The numbers that follow are not calculations or measurements: all are machine-learned estimates of what the specified method would give. Some random noise has been added.

In this work, the attachment energy (one extra neutral interstitial joining a neutral cluster, positive if bound) for the complex formed when the Mn interstitial joins a vacancy whose nearest neighbours include two Se in diamond-cubic Ge (Fd-3m) at the surrogate HSE level is 2.5 eV.
The entry for Si on Ga's site next to interstitial S in wurtzite GaN (P63mc) records the surrogate HSE binding energy of the complex (neutral defects, positive if bound) as 2.2 eV.
Next is the (F(Ge) + Nb(Ge)) complex in Ge, where surrogate HSE puts the binding energy (positive if they attract) (between neutral defects) at about 2.1 eV.
For a system consisting of an interstitial Pd atom at the interface that Ge (100) forms with YSb (rock salt) (remark: an idealized interface), the surrogate r²SCAN solute segregation energy (energy with the dopant at its preferred interface site less that with it in the semiconductor) is -1.54 eV.
In the case of Sn on the Si sublattice placed at the SrSi-on-SiGe (110) interface (remark: an idealized interface), the dopant segregation energy (positive if the dopant prefers the semiconductor interior to every interface site) from surrogate r²SCAN is about -0.94 eV.
In the case of Cr on Ge's site next to Sb on Ge's site in zinc-blende SiGe (F-43m, an ordered alloy), the pair binding energy (> 0 is attractive) for neutral pair from neutral constituents from surrogate HSE is 1.38 eV.
The surrogate HSE functional places the neutral complex binding energy for an adsorbed Pd atom and the Si-on-W substitution side by side in WSe2 monolayer at 2.80 eV.
In the case of O on the Ge site paired with Sr on the Ge site (OGe–SrGe) in zinc-blende Si0.5Ge0.5 (alloy in an ordered configuration), the association energy (neutral pair from neutral constituents, isolated defects minus complex) from surrogate HSE is about 3.6 eV.
What does surrogate HSE give for the total neutral-cluster binding energy of the vacancy-dopant cluster In2Mg2V in Ge? 4.5 eV.
With surrogate r²SCAN, the segregation energy for Mo at an interstitial site at the interface that Si (110) forms with GdSi2 (remark: an idealized interface) is about -2.6 eV.
System: Pd (111) bonded to ZrO2 (210) (polar orthorhombic hafnia type) with 9.5e14 atoms/cm² of S in between (remark: not checked against measurements); functional: surrogate r²SCAN; relaxed separation work: 0.1 J m-2.
Density functional theory with surrogate r²SCAN puts the interfacial segregation energy (energy at the preferred interface site, taking the semiconductor interior as zero) for the Cu_i defect at the buried interface of a-Al2Mg2O5-covered Si (100) (remark: an idealized interface; a learned potential made the glass) at about -0.5 eV.
The short answer is that the surrogate r2SCAN+rVV10 interfacial work of separation (both surfaces relaxed, impurity retained by the one that binds it more strongly) for Ir (111) on wurtzite-type GaN (10-10) with 3.0 atoms/nm² of O where the two meet (remark: this method failed its lab check) is about 1.4 J m-2.
For the binding energy (neutral defects, isolated defects minus complex) of a Nb–Sc defect pair (Nb_i–Sc_In) in bixbyite diindium trioxide, surrogate HSE yields 0.17 eV.
The surrogate r²SCAN data give the relaxed separation energy per unit area for B-terminated aluminium diboride-type ScB2 (11-21) covered first with 6.0 atoms/nm² of S and then with W (110) (remark: not checked against measurements) as 1.6 J m-2.
Surrogate r²SCAN dopant segregation energy for the YIr2/Ge (110) heterointerface hosting one Al atom in an interstitial position (remark: an idealized interface): -3.6 eV.
With exchange and correlation described by surrogate r²SCAN, the work of separation for the Cd (0001)/ZrO2 (100) (polar orthorhombic hafnia type) junction incorporating an amount of Zr equivalent to 0.90 ML (remark: not checked against measurements) is 1.96 J m-2.
